Estimated by a model fitted to DFT

Within surrogate HSE, a cadmium–titanium defect pair (CdW–TiW) in 2H-tungsten(IV) sulfide is found to have a complex binding energy for E_F at the VBM (positive = bound) of 0.54 eV.
Within ML-HSE, a fluorine–iron defect pair (F_i–Fe_i) in monoclinic zirconium(IV) oxide in P2_1/c is found to have a complex binding energy for F_i^- + Fe_i^3+ ⇌ (F_i-Fe_i)^2+ (positive = bound) of 1 eV.